Approximate values from a learned model for known or invented materials.

[ML-r²SCAN+U] Sr2BiTiO6 (R-3), one strontium and one bismuth atom with their lattice sites swapped, charge: 0: energy to exchange two nearby atoms = 1.00 eV
[ML-r²SCAN with hybrid band edges] amorphous Ta0.6P0.4O2.5 on GaN (remark: a learned potential made the glass; this method failed a lab check): electron barrier = 1.85 eV
[ML-DFT (r2SCAN)] Pt3Cr2Ru (P3m1): shear modulus = 102 GPa
[ML-r²SCAN+rVV10] ML MoTe2/CoSi2(110) interface: unrelaxed work of separation = 0.82 J/m²
[ML-hybrid DFT (HSE06)] CaZnAs (C2/m), interstitial As (remark: further charges may be stable): transition level above valence band (0/-1) = 0.20 eV
[ML-r²SCAN+rVV10] indium selenide iodide (Pmna), at T = 300 K: isotopically pure lattice thermal conductivity = 0.85 W/(m K)
[ML-r²SCAN+rVV10] tetragonal ZrAl3(101) covered by monoclinic Pd7Se2(10-1) (remark: this method failed a lab check): work of separation = 3.91 J/m²
[ML-DFT (r2SCAN)] Sr2InReO6 (P21/c): predicted band gap = 0.16 eV
[ML-r²SCAN+rVV10] tetragonal SnO2(101) covered by oP10-CrB4(001), fit 2 (remark: this method failed a lab check): work of separation = 3.39 J/m²
[ML-RPBE] scandium mononitride (Fm-3m), (100) facet: adsorption energy of H by RPBE = 0.13 eV
[ML-r²SCAN+rVV10 with HSE06 band edges] ML TiS3/Sn(101) interface (remark: this method failed a lab check): electron barrier = 0.22 eV
[ML-DFT (r2SCAN)] amorphous Al49Si29Mg22 oxide (remark: a learned potential made the glass): predicted gap with tail states = 4.17 eV
[an ML model of a learned potential] a-SiTiMgOx (Si:Ti:Mg = 78:14:8): density = 2.33 g/cm³
[ML-HSE06 + spin-orbit coupling] junction between AlSb and In0.25Al0.75As0.1875Sb0.8125 grown on In0.125Al0.875Sb(001) (remark: this method failed a lab check): hole barrier from the first layer into the second = -0.05 eV
[ML-hybrid DFT (HSE06)] K2GeSe3 (P-1), P_Se (remark: further charges may be stable): transition level above valence band (0/-1) = 1.36 eV
[ML-HSE06 + spin-orbit coupling] junction between Al0.625In0.375As and ZnSe grown on InP(001) (remark: this method failed a lab check): electron barrier from the first layer into the second = -0.18 eV